ML estimates for possibly hypothetical materials (not calculations).

* V3Mo7WO29 [R3], at 300 K: ML-r2SCAN phonon thermal conductivity of the isotopically pure crystal 2.03 W/(m·K)
* PaCoGe [F-43m]: ML-r2SCAN+rVV10 κL (avg., isotopically pure, 300 K, r2SCAN-BTE) 4.4 W/(m·K)